* orthorhombic BiSc2OF7 (Imm2, orthorhombic): ML-r2SCAN meta-GGA single-crystal elastic constant C13 51 GPa
* Dy3O2Cl5 (Pnma): ML-r2SCAN meta-GGA ZPE 39.1 meV atom⁻¹
* tetragonal V5Os4Nb (P4/mmm, tetragonal): ML-r2SCAN meta-GGA (remark: probably metallic, and in good metals electrons carry most of the heat) minimum lattice thermal conductivity 1.14 W/m·K
* BiSbAu3F18 (P-3m1): ML-r2SCAN+U+rVV10 magnetic moment per atom 0.004 μB/atom
* monoclinic RhAlP (P2_1/c, monoclinic): ML-r2SCAN meta-GGA solar energy absorption of an opaque layer 52.5 %
* orthorhombic La3In5Si9Rh3 (Imma, orthorhombic): ML-r2SCAN meta-GGA Re(ε) at 633 nm 3.7
* Fm-3m Au(111) on Fm-3m Co2FeAl(110): ML-r2SCAN+rVV10 smallest cross-interface atomic separation 2.56 Å
* triclinic C19H15N2P (P-1, triclinic): ML-r2SCAN+SOC r2SCAN gap with SOC 3.10 eV
* trigonal Ti2Cr2Ni3O13 (P-3, trigonal): ML-r2SCAN+U+rVV10 saturation magnetization 0.017 T
* TaGa4 (I4/m): ML-r2SCAN meta-GGA interband contribution to ε_2 at 5 eV 12.9
* cubic RuSb2 (Pa-3, cubic): ML-r2SCAN meta-GGA vibrational free energy F_vib at T = 200 K 5.5 meV atom⁻¹
* Pnma TlAgTe(001) on P-3m1 Ho2O2Se(0001): ML-r2SCAN+rVV10 interface dipole potential 0.28 eV